Values estimated by a neural network (not simulated directly):

ML-r2SCAN with hybrid band edges run on amorphous Ta0.6Si0.4O2.3 on InGaAs2 (remark: a learned potential made the glass; this method failed a lab check) finished: conduction band offset (CBO, barrier for electrons) = 2.37 eV
ML-r2SCAN with hybrid band edges run on amorphous Nd0.6Ge0.4O1.7 on GaN (remark: a learned potential made the glass; this method failed a lab check; 4f levels left out) finished: conduction band offset (CBO, barrier for electrons) = 1.52 eV
ML-r2SCAN with hybrid band edges run on amorphous Si0.7Mg0.3O1.7 on GaSb (remark: a learned potential made the glass; this method failed a lab check) finished: conduction band offset (CBO, barrier for electrons) = 3.41 eV
ML-r2SCAN with hybrid band edges run on Ge0.7Nb0.3O2.15 in contact with GaN (remark: a learned potential made the glass; this method failed a lab check) finished: conduction band offset (CBO, barrier for electrons) = 1.22 eV
ML-r2SCAN with hybrid band edges run on amorphous Sn0.6Hf0.4O2 on GaP (remark: a learned potential made the glass; this method failed a lab check) finished: conduction band offset (CBO, barrier for electrons) = -0.62 eV
ML-r2SCAN with hybrid band edges run on Si0.9Y0.1O1.95 in contact with monolayer WSe2 (remark: a learned potential made the glass; this method failed a lab check) finished: conduction band offset (CBO, barrier for electrons) = 2.16 eV
ML-r2SCAN with hybrid band edges run on Be0.5Si0.5O1.29N0.14 in contact with GaN (remark: a learned potential made the glass; this method failed a lab check) finished: conduction band offset (CBO, barrier for electrons) = 3.69 eV
ML-r2SCAN with hybrid band edges run on Zn0.7Ti0.3O1.11N0.12 in contact with GaSb (remark: a learned potential made the glass; this method failed a lab check) finished: conduction band offset (CBO, barrier for electrons) = 0.95 eV
ML-r2SCAN with hybrid band edges run on amorphous La0.7B0.3O1.09N0.27 on Si (remark: a learned potential made the glass; this method failed a lab check) finished: conduction band offset (CBO, barrier for electrons) = 1.67 eV
ML-r2SCAN with hybrid band edges, after melting in r2SCAN run on Ti0.8La0.2O1.63N0.18 in contact with Si (remark: this method failed a lab check) finished: conduction band offset (CBO, barrier for electrons) = 0.29 eV
ML-r2SCAN with hybrid band edges run on Pr0.5Si0.5O1.07N0.46 in contact with 4H-SiC (remark: a learned potential made the glass; this method failed a lab check; 4f levels left out) finished: conduction band offset (CBO, barrier for electrons) = 1.13 eV
ML-r2SCAN with hybrid band edges run on amorphous B0.7Zr0.3O1N0.43 on 4H-SiC (remark: a learned potential made the glass; this method failed a lab check) finished: conduction band offset (CBO, barrier for electrons) = 1.32 eV
ML-r2SCAN with hybrid band edges run on Be0.6In0.4O1.2 in contact with 4H-SiC (remark: a learned potential made the glass; this method failed a lab check) finished: conduction band offset (CBO, barrier for electrons) = -1.15 eV
ML-r2SCAN with hybrid band edges run on Ba0.7Er0.3O1.15 in contact with 4H-SiC (remark: a learned potential made the glass; this method failed a lab check; 4f levels left out) finished: conduction band offset (CBO, barrier for electrons) = -0.36 eV
ML-r2SCAN with hybrid band edges run on amorphous Ta0.7Mg0.3O2.05 on Si (remark: a learned potential made the glass; this method failed a lab check) finished: conduction band offset (CBO, barrier for electrons) = 0.93 eV
ML-r2SCAN with hybrid band edges run on amorphous Nb2Si2O9 on 4H-SiC (remark: a learned potential made the glass; this method failed a lab check) finished: conduction band offset (CBO, barrier for electrons) = 0.47 eV
ML-r2SCAN with hybrid band edges run on Zr0.6Al0.4O1.8 in contact with GaSb (remark: a learned potential made the glass; this method failed a lab check) finished: conduction band offset (CBO, barrier for electrons) = 2.06 eV
ML-r2SCAN with hybrid band edges run on Sc0.7Si0.3O1.65 in contact with InAs (remark: a learned potential made the glass; this method failed a lab check) finished: conduction band offset (CBO, barrier for electrons) = 3.88 eV
ML-r2SCAN with hybrid band edges run on amorphous Ga0.6Al0.4O1.5 on monolayer WSe2 (remark: a learned potential made the glass; this method failed a lab check) finished: conduction band offset (CBO, barrier for electrons) = -0.07 eV
ML-r2SCAN with hybrid band edges run on amorphous Sr0.8Si0.2O1.2 on 3C-SiC (remark: a learned potential made the glass; this method failed a lab check) finished: conduction band offset (CBO, barrier for electrons) = 2.49 eV
ML-r2SCAN with hybrid band edges run on Zr0.4Hf0.6O2 in contact with monolayer MoS2 (remark: a learned potential made the glass; this method failed a lab check) finished: conduction band offset (CBO, barrier for electrons) = 2.10 eV
ML-r2SCAN with hybrid band edges run on Ta0.9Lu0.1O2.4 in contact with 4H-SiC (remark: a learned potential made the glass; this method failed a lab check) finished: conduction band offset (CBO, barrier for electrons) = 0.35 eV
ML-r2SCAN with hybrid band edges run on Zn0.8Ge0.2O1.37N0.15 in contact with GaN (remark: a learned potential made the glass; this method failed a lab check) finished: conduction band offset (CBO, barrier for electrons) = 0.10 eV
ML-r2SCAN with hybrid band edges run on Al0.5Mg0.5O0.91N0.23 in contact with 4H-SiC (remark: a learned potential made the glass; this method failed a lab check) finished: conduction band offset (CBO, barrier for electrons) = 0.17 eV